crystal, space group, case, method, remark, result
largely disordered AlIr on amorphous Al2O3, -, -, ML-r2SCAN, a learned potential made the glass, unrelaxed work of separation 2.71 J/m²
Mn₂Pd₅Al, "P4/mmm, tetragonal", -, ML-r2SCAN, -, plasma frequency 4.33 eV
GdOsB₄, "Pbam, orthorhombic", (010) surface plane, ML-r2SCAN, -, work function 4.08 eV
Pd₂As contact on Si (001), -, -, ML-r2SCAN, -, interface energy -0.13 J/m²
Immm Na₂PtO₂ (001) grown on R3̄m KPrTe₂ (0001), -, -, ML-r2SCAN+rVV10 with HSE06 band edges, 4f levels left out, valence offset (film less substrate) -0.10 eV
amorphous Lu52Al48 oxide, -, -, ML-r2SCAN, a learned potential made the glass, static dielectric constant 12.0
"a-SiO₂/(Al,Lu)Ox/a-HfO₂ (Al:Lu = 50:50 in the interlayer)", -, -, ML-r2SCAN, a learned potential made the glass; this method failed a lab check; the HfO2 is largely crystalline, threshold shift -0.091 V
Fm3̄m Cu (111)/Fm3̄m BaS (100), -, -, ML-r2SCAN+rVV10 with HSE06 band edges, this method failed a lab check, electron barrier 0.57 eV
Ca3LaCu4Ge5, P-62m, -, ML-r2SCAN, -, plasma frequency 3.59 eV
amorphous SiO2/HfO2 with an oxide layer of 75% Ta and 25% Pm, -, -, ML-r2SCAN, a learned potential made the glass; this method failed a lab check; the HfO2 is largely crystalline, threshold shift -0.214 V
GaAs0.625P0.375/Hg0.25Zn0.75S0.125Se0.875 on InP(001), -, -, ML-HSE06 + SOC, this method failed a lab check, electron barrier from the first layer into the second -0.30 eV
HfAl₂V₂O₁₁, "P1, triclinic", -, ML-HSE06, -, predicted band gap 3.85 eV
ZnCdSe (Zn content 50%)/GaAsSb (Sb content 50%) grown on InP(001), -, -, ML-HSE06 + SOC, this method failed a lab check, hole barrier from the first layer into the second -1.25 eV
HgRh2O4, Fd-3m, -, ML-HSE06, -, predicted band gap 1.98 eV
amorphous In42Sn29Sb29 oxide, -, -, ML-r2SCAN, a learned potential made the glass, static dielectric constant 15.2
Ta₅Ga₄Ge₇, "R3̄c, rhombohedral", -, ML-r2SCAN, -, bulk modulus 146 GPa
"a-TaC (atomic ratio Ta:C = 45:55, 2.475 g/cc)", -, -, ML-r2SCAN+rVV10, a learned potential made the glass, Young's modulus 269 GPa
a-GaAs (atomic ratio Ga:As = 38:62), -, -, ML-r2SCAN+D3, a learned potential made the glass, formation energy -0.37 eV/atom
a-LaTeS (atomic ratio La:Te:S = 43:38:19), -, -, ML-r2SCAN with HSE06's shift, a learned potential made the glass; this method failed a lab check, predicted Tauc gap 2.11 eV
Pmn21 Cu2CdSiS4(010) on Pna21 BeSiN2(010), -, -, ML-r2SCAN+rVV10 with HSE06 band edges, -, valence offset (film less substrate) 1.55 eV
K₄Sb₂O₅, "P1̄, triclinic", -, ML-DD-r2SCANH with spin-orbit coupling, -, predicted band gap 5.20 eV
P2₁/c MoO₂ (101̄)/Pnma BaCO₃ (100), -, -, ML-r2SCAN+rVV10 with HSE06 band edges, this method failed a lab check, electron barrier 3.45 eV
NaP, "P2₁2₁2₁, orthorhombic", C(P), ML-HSE06, further charges may be stable, transition level above valence band (0/-1) 0.86 eV
Ca₂MnS₃, "I4̄, tetragonal", -, ML-r2SCAN+rVV10, -, mean electron effective mass 1.65 m_e